Machine-learning estimates, not calculations

Pm-3m VIr3 (111) grown on Fm-3m Pt (100)
functional: surrogate r2SCAN+rVV10
interface separation energy: 4.9 J/m2

P63/mmc Tc (10-10) grown on Cmcm Hf3AlN (021)
functional: surrogate r2SCAN+rVV10
interface separation energy: 4.7 J/m2

Pmc21 AlGaN2 (100) [wurtzite (11-20)] grown on Fm-3m RbF (100)
functional: surrogate r2SCAN+rVV10
interface separation energy: 0.6 J/m2

P63/mmc Nb2GaC (0001) grown on Pm-3m NdHg (100)
functional: surrogate r2SCAN+rVV10
interface separation energy: 3 J/m2

Pnma BaCu2S2 (100) grown on P4/mmm Ca3BN3 (110)
functional: surrogate r2SCAN+rVV10
interface separation energy: 1.5 J/m2

Cmcm CaAg (010) grown on R-3c IrF3 (10-11)
functional: surrogate r2SCAN+rVV10
remark: this method failed a lab check: work of separation
interface separation energy: 3.9 J/m2

Pm-3m NiAl (111) grown on P63/mmc Hf2S (10-10)
functional: surrogate r2SCAN+rVV10
interface separation energy: 3.1 J/m2

Cmcm ZrGe2 (010) grown on F-43m GaSb (100)
functional: surrogate r2SCAN+rVV10
remark: this method failed a lab check: work of separation
interface separation energy: 1.8 J/m2

Cmcm KCuO2 (110) grown on Imma BaPbO3 (110)
functional: surrogate r2SCAN+rVV10
interface separation energy: 0.6 J/m2

P63/mmc Zn (0001) grown on P63/mmc LiO (0001)
functional: surrogate r2SCAN+rVV10
remark: this method failed a lab check: work of separation
interface separation energy: 1 J/m2

P-6m2 TaN(10-10) on Cmcm YSi(010)
functional: surrogate r2SCAN+rVV10
interface separation energy: 2.2 J/m2

CoAl (110)/CaF2 (111) stack
functional: surrogate r2SCAN+rVV10
remark: this method failed a lab check: a work of adhesion's change between two substrates
work of interfacial separation per unit area: 0.4 J/m2

P4/mmm MnPt (001) grown on Cmce LaOS (111)
functional: surrogate r2SCAN+rVV10
remark: this method failed a lab check: work of separation
interface separation energy: 1.6 J/m2

Fm-3m Ni (100) grown on Fm-3m ZrO2 (111)
functional: surrogate r2SCAN+rVV10
remark: this method failed a lab check: work of separation
interface separation energy: 1.7 J/m2

P6/mmm LaZn5(0001) on I4/mmm Ca4P2O(001)
functional: surrogate r2SCAN+rVV10
remark: this method failed a lab check: work of separation
interface separation energy: 1.3 J/m2

I41/amd Sn(101) on P4/mmm NbIr(100)
functional: surrogate r2SCAN+rVV10
interface separation energy: 3.6 J/m2

C2/m CuAl(001) on Fd-3m LaMg2(100)
functional: surrogate r2SCAN+rVV10
interface separation energy: 2.8 J/m2

P63/mmc Mg(10-10) on I4/m CsAgO(100)
functional: surrogate r2SCAN+rVV10
remark: this method failed a lab check: work of separation
interface separation energy: 0.6 J/m2

I4/mcm Ba3SiO5 (112) grown on I-42d CuAlS2 (110)
functional: surrogate r2SCAN+rVV10
interface separation energy: 1 J/m2

P42/nmc HfO2 (001) grown on Pca21 ZrO2 (100)
functional: surrogate r2SCAN+rVV10
interface separation energy: 3.7 J/m2

I4/mcm V5Si3(101) on Fm-3m Ag(110)
functional: surrogate r2SCAN+rVV10
interface separation energy: 2.3 J/m2

Cmcm ZrSi2 (010) grown on Pmn21 Cu2ZnSiS4 (010)
functional: surrogate r2SCAN+rVV10
remark: this method failed a lab check: work of separation
interface separation energy: 1.5 J/m2

Cmmm BiTi8O7 (010) grown on P4/mmm NbRu (101)
functional: surrogate r2SCAN+rVV10
interface separation energy: 3 J/m2

Pm-3m Cu3Au (100) grown on P42/n Nb3Si (100)
functional: surrogate r2SCAN+rVV10
interface separation energy: 3.8 J/m2

P63/mmc C (0001) grown on Fm-3m LiI (100)
functional: surrogate r2SCAN+rVV10
remark: this method failed a lab check: work of separation
interface separation energy: 0.2 J/m2

Cmcm YSi (001) grown on P4/mmm FePt (001)
functional: surrogate r2SCAN+rVV10
interface separation energy: 3.5 J/m2

Pnma Ca2SiO4 (110) grown on P-3m1 HfSe2 (0001)
functional: surrogate r2SCAN+rVV10
interface separation energy: 0.3 J/m2

Fd-3m ZrMo2 (110) grown on Pnma LaFeO3 (100)
functional: surrogate r2SCAN+rVV10
remark: this method failed a lab check: work of separation
interface separation energy: 2.8 J/m2

P212121 BeO2H2(001) on Fm-3m PbTe(100)
functional: surrogate r2SCAN+rVV10
interface separation energy: 0.4 J/m2

Fm-3m Cu (100) grown on P4/mbm Mo3B2 (110)
functional: surrogate r2SCAN+rVV10
interface separation energy: 4.2 J/m2

P213 CoSi (100) grown on Fm-3m MnO (100)
functional: surrogate r2SCAN+rVV10
remark: this method failed a lab check: work of separation
interface separation energy: 1.9 J/m2

Fm-3m Co(110) on Fm-3m Au(100)
functional: surrogate r2SCAN+rVV10
interface separation energy: 3.3 J/m2